Q: What does ML-r2SCAN give for Mg3Ga2Se6 (R3)?
A: The average LTC at room temperature excluding isotope scattering, from r2SCAN Boltzmann transport calculations is 4.6 W/(m K).

Task: estimate the ML-r2SCAN+U result for MgMn5O7F (R3m) (at 300 K).
Answer: isotope-pure lattice thermal conductivity (LTC) 10.1 W/(m K)

Q: What does ML-r2SCAN+rVV10 give for TaSe2 in bilayer form (remark: this method failed a lab check)?
A: The separation energy per unit area is 0.359 J m⁻².

Q: What does ML-r2SCAN with hybrid band edges give for a-B0.6Tm0.4O1.5 on 4H-SiC (remark: a learned potential made the glass; this method failed a lab check; 4f levels left out)?
A: The conduction band discontinuity (B0.6Tm0.4O1.5 relative to 4H-SiC) is 1.73 eV.

Q: What does ML-r2SCAN give for the La2Sb2O7Cl2(11-3) surface (C2/m)?
A: The E_vac − E_VBM is 7.03 eV.

Q: What does ML-r2SCAN+rVV10 with HSE06 band edges give for a film of SRO(010) [Pnma] on Bi2TeO5(100) [Aem2] (remark: this method failed a lab check)?
A: The n-type barrier height is 1.00 eV.

Task: estimate the ML-r2SCAN+rVV10 with HSE06 band edges result for I4/m Ti5Te4(100) on P-4m2 Si3Ge(112) [diamond structure (110)] (remark: this method failed a lab check).
Answer: n-type barrier height 0.52 eV

Task: estimate the ML-r2SCAN result for CdCu2O3 (P31) (remark: without LO-TO splitting).
Answer: highest-frequency Γ mode without LO–TO splitting 594 cm^-1

Task: estimate the ML-r2SCAN+rVV10 with HSE06 band edges result for Pm-3m HoMg(111) on Fm-3m Li2S(110), fit 2 (remark: this method failed a lab check; 4f levels left out).
Answer: n-type barrier height 0.84 eV

Task: estimate the ML-RPBE result for the (110) surface of IrSbTe (C2/c).
Answer: *CO adsorption energy ΔE from RPBE -1.69 eV

Task: estimate the ML-r2SCAN+rVV10 result for the Na2ThAs2(10-10) surface (P-3m1) (from the bulk band edges).
Answer: E_vac − E_VBM 3.27 eV

Q: What does ML-RPBE give for the Lu2YSiC(023) surface (Cmcm)?
A: The oxygen adsorption energy calculated with the RPBE functional is -3.03 eV.